Neural-network predictions for possibly hypothetical materials.

lanthanum monoselenide (100) on NdMg<sub>2</sub>(100) by ML-r2SCAN+rVV10 → d<sub>min</sub> (film–substrate) 2.75 angstrom
Pm-3m Ca3PN(110) on I-4 Cu2ZnSnS4(100) by ML-r2SCAN+rVV10 → d<sub>min</sub> (film–substrate) 2.32 angstrom
Fm-3m ZrO2(110) on I4/mmm WSi2(001), fit 3 by ML-r2SCAN+rVV10 → d<sub>min</sub> (film–substrate) 1.65 angstrom
Ba<sub>3</sub>GeO(010) on VTc(100) by ML-r2SCAN+rVV10 → d<sub>min</sub> (film–substrate) 1.94 angstrom